compound, method, remark, band offset VBM(β-Al0.75In0.5Ga0.75O3) − VBM(β-Ga2O3) [eV]
"interface of β-Al0.75In0.5Ga0.75O3 with β-Ga2O3, strained to β-Al0.75Ga1.25O3 (−201)", an ML model of a dielectric-dependent hybrid with spin–orbit coupling, this method failed a lab check, 0.36